Values estimated by a neural network for real and hypothetical materials (not simulated directly):

## In5FrS8 [C2/m, #12], In and Fr on each other's sites, charge: 0
ML-r²SCAN results
antisite pair formation energy (nearby sites): 2.91 eV

## (100) Al9Fe2Ac surface [Ama2, #40]
ML-r²SCAN results
electron work function: 3.77 eV

## a-Al2O3–crystalline HfAlN2 interface
ML-r²SCAN results
remark: a learned potential made the glass
work of separation with slabs frozen at the interface geometry: 2.59 J/m^2

## ZnSiSb2 [I-42d], (110) surface
ML-r2SCAN+rVV10 results
VBM depth below vacuum: 4.86 eV

## PbO–SrO–BaO glass (53 mol% PbO, 43 mol% SrO, 4 mol% BaO)
ML-r2SCAN+rVV10 results
remark: a learned potential made the glass
gravimetric density: 6.62 g/cc

## RhPt6Al [P4/mmm]
ML-r²SCAN results
plasma frequency ωp: 4.81 eV

## silver aluminum disulfide [I-42d, #122], S self-interstitial (S_i)
ML-r2SCAN with HSE06 band edges results
remark: further charges may be stable
(+1/0) CTL above the VBM: 0.59 eV

## TeSeS2O2 [P2_1/c, #14]
ML-r2SCAN+rVV10 results
remark: without LO-TO splitting
maximum zone-center phonon frequency (no LO-TO splitting): 743 1/cm

## Ba2GeF8 [C2/m, #12]
ML-r²SCAN results
average electron effective mass: 0.71 mₑ

## La0.52Si0.33Sc0.15O0.99N0.45 glass
ML-r²SCAN results
remark: a learned potential made the glass
predicted gap with tail states: 2.99 eV

## (001) C12H21NO2 surface [P-1, #2]
ML-r²SCAN results
specific surface energy: 0.07 J/m^2

## silicon dioxide [C2/c, #15], C substituting for Si (C_Si)
ML-r2SCAN with HSE06 band edges results
remark: further charges may be stable
(0/−1) CTL above the VBM: 6.60 eV